| compound | symmetry | method | reflectance (550 nm) [%] |
|---|---|---|---|
| Sc3Co4Ge4 | Immm | ML-DFT-r2SCAN | 48.0 |
| Zr3AsN4 | Pm-3m | ML-DFT-r2SCAN | 34.4 |
| TbZn$_6$Cu$_2$Sn$_5$ | Immm, #71 | ML-DFT-r2SCAN | 69.1 |
| ScYCr$_4$ | F$\bar{4}$3m, #216 | ML-DFT-r2SCAN | 48.9 |